the (110) Cs2AgGdCl6 surface [Fm-3m, No. 225] was studied in ML-r2SCAN, where its ionisation energy equals 6.71 eV.
La2Ir4ZnGe3 [P-4m2, No. 115] was studied in ML-r2SCAN, where its predicted bandgap energy equals 0.00 eV.
amorphous Hf56Ti26La18 oxide was studied in ML-r2SCAN+rVV10 (remark: a learned potential made the glass), where its volumetric mass density equals 7.50 g cm⁻³.
Within ML-r2SCAN+rVV10, the Al3Sc(111)–bixbyite-type In2O3(110) interface (remark: this method failed a lab check) is found to have an interfacial work of separation of 1.97 J m⁻².